The numbers that follow are not calculations or measurements: all are machine-learned estimates of what the specified method would give. Some random noise has been added.

The value we adopt for the estimated HSE06 vacancy-dopant cluster binding energy (amount by which the neutral cluster lies below all its isolated neutral parts) of a monovacancy with one Sn and two N substituted in its first shell in Ge is 3.9 eV.
For a cluster of one In substituted next to a vacancy in Ge after capturing an extra Ni atom between lattice sites, estimated HSE06 gives the attachment energy (one extra neutral interstitial joining a neutral cluster, positive if bound) as about 2.65 eV.
In the case of interstitial Mo added to a vacancy decorated with two Ga on adjacent substitutional sites in germanium (remark: all defects neutral), the incremental interstitial binding energy from estimated HSE06 is about 2.2 eV.
The estimated HSE06 result for the binding energy (positive if they attract) (between neutral defects) of a hydrogen-on-oxygen substitution next to palladium at an interstitial site in wurtzite beryllium oxide is about 7.2 eV.
With exchange and correlation described by estimated HSE06, the binding energy (positive if they attract) (between neutral defects) for Ag on Ge's site next to W on Ge's site in zinc-blende SiGe (F-43m, an ordered alloy) is 0.3 eV.
Property: relaxed adhesion energy (work per area to split the interface, minimized over which surface keeps the impurity); system: the V (110)-on-La₂SiO₅ (1̄01) (X1 oxyorthosilicate type) interface carrying 0.58 ML of Mn (remark: this method failed a lab check: a work of adhesion's change between two substrates); estimated r²SCAN+rVV10 value: about 1.4 J/m2.
